trigonal Hf2N2S(01-11)/rhombohedral RbLuSe2(10-14) interface by ML-r2SCAN+rVV10 with HSE06 band edges => conduction offset (film less substrate) -0.84 eV
Fddd InOF(101) on Pnma SrSnO3(001) by ML-r2SCAN+rVV10 with HSE06 band edges => conduction offset (film less substrate) -0.85 eV
orthorhombic Sr3Sn2O7(100)/rhombohedral TlBiS2(01-12) interface by ML-r2SCAN+rVV10 with HSE06 band edges => conduction offset (film less substrate) 1.35 eV
P-3m1 ZrSe2(0001) on P42/mnm FeF2(101) by ML-r2SCAN+rVV10 with HSE06 band edges => conduction offset (film less substrate) -2.25 eV
TiO2(112) (I4_1/amd)/InSe(0001) (P6_3/mmc) interface by ML-r2SCAN+rVV10 with HSE06 band edges => conduction offset (film less substrate) -0.47 eV
Pbcn CaNb2O6(110) on R-3 MgPdF6(01-12) by ML-r2SCAN+rVV10 with HSE06 band edges => conduction offset (film less substrate) 2.76 eV
tetragonal GeO2(100)/cubic AgSbF6(100) interface by ML-r2SCAN+rVV10 with HSE06 band edges => conduction offset (film less substrate) -1.35 eV
rhombohedral CdCl2(0001)/CdIn2Te4(100) (I-4) interface by ML-r2SCAN+rVV10 with HSE06 band edges => conduction offset (film less substrate) 0.72 eV
P-3m1 HfS2(0001) on Pm-3m BaZrO3(110) by ML-r2SCAN+rVV10 with HSE06 band edges => conduction offset (film less substrate) -2.55 eV
F-43m BeTe(100) on I4/mcm AgAuF4(100) by ML-r2SCAN+rVV10 with HSE06 band edges => conduction offset (film less substrate) 1.43 eV
tetragonal PrSF(001)/tetragonal Ba2ZrO4(001) interface by ML-r2SCAN+rVV10 with HSE06 band edges (remark: 4f levels left out) => conduction offset (film less substrate) -3.52 eV
Pm-3m SrTiO3(100) on P42/mbc PdSe(001) by ML-r2SCAN+rVV10 with HSE06 band edges => conduction offset (film less substrate) 0.84 eV
trigonal Ge2As2Te5(0001)/rhombohedral FeBO3(10-14) interface by ML-r2SCAN+rVV10 with HSE06 band edges => conduction offset (film less substrate) -0.59 eV
cubic SrTe(100)/cubic CrN(100) interface by ML-r2SCAN+rVV10 with HSE06 band edges => conduction offset (film less substrate) 0.43 eV
HfO2(010) (Pbca)/tetragonal Cu2HgSiTe4(001) interface by ML-r2SCAN+rVV10 with HSE06 band edges => conduction offset (film less substrate) 1.65 eV
Fd-3m Lu2Sn2O7(110) on P213 RuGe(110) by ML-r2SCAN+rVV10 with HSE06 band edges => conduction offset (film less substrate) 0.94 eV
cubic Li3Sb(110)/monoclinic LaNbO4(22-1) interface by ML-r2SCAN+rVV10 with HSE06 band edges => conduction offset (film less substrate) 0.19 eV
hexagonal ZnO(10-10)/rhombohedral LiRhO2(0001) interface by ML-r2SCAN+rVV10 with HSE06 band edges => conduction offset (film less substrate) -1.44 eV
I4/mmm Sr4P2O(001) on Fm-3m Cs2PtCl6(110) by ML-r2SCAN+rVV10 with HSE06 band edges => conduction offset (film less substrate) 0.98 eV
P-1 HfZrO4(101) [baddeleyite (-101)] on P-421m BaSe3(100) by ML-r2SCAN+rVV10 with HSE06 band edges => conduction offset (film less substrate) 1.29 eV
spinel MgSc2S4(110)/tetragonal CuInSe2(101) interface by ML-r2SCAN+rVV10 with HSE06 band edges => conduction offset (film less substrate) 0.51 eV
I41/amd ScVO4(100) on Fd-3m CoAl2O4(100) by ML-r2SCAN+rVV10 with HSE06 band edges => conduction offset (film less substrate) -2.38 eV
tetragonal BaCu2O2(100)/trigonal La2O2S(0001) interface by ML-r2SCAN+rVV10 with HSE06 band edges => conduction offset (film less substrate) -0.66 eV
cubic LiBr(100)/monoclinic MgMoO4(010) interface by ML-r2SCAN+rVV10 with HSE06 band edges => conduction offset (film less substrate) 2.39 eV
cubic ScN(100)/olivine-type Ca2GeO4(101) interface, fit 2 by ML-r2SCAN+rVV10 with HSE06 band edges => conduction offset (film less substrate) -1.29 eV
cubic SrO(100)/rhombohedral LaAlO3(11-20) interface, fit 2 by ML-r2SCAN+rVV10 with HSE06 band edges => conduction offset (film less substrate) 1.00 eV
Pm-3m KMgF3(100) on Pnma SrSnO3(010) by ML-r2SCAN+rVV10 with HSE06 band edges => conduction offset (film less substrate) 3.23 eV
tetragonal Si3Ge(112) [diamond structure (110)]/cubic ZnSe(110) interface by ML-r2SCAN+rVV10 with HSE06 band edges => conduction offset (film less substrate) -0.26 eV
rhombohedral KHoS2(10-14)/cubic CdTe(110) interface by ML-r2SCAN+rVV10 with HSE06 band edges (remark: 4f levels left out) => conduction offset (film less substrate) 1.01 eV
tetragonal Sr2TiO4(001)/rhombohedral NaInSe2(10-11) interface by ML-r2SCAN+rVV10 with HSE06 band edges => conduction offset (film less substrate) 1.45 eV
post-perovskite CaPtO3(011)/rhombohedral Sb2Te3(0001) interface by ML-r2SCAN+rVV10 with HSE06 band edges => conduction offset (film less substrate) 1.77 eV
antifluorite Na2Te(110)/trigonal Pd3P2S8(0001) interface by ML-r2SCAN+rVV10 with HSE06 band edges => conduction offset (film less substrate) 1.88 eV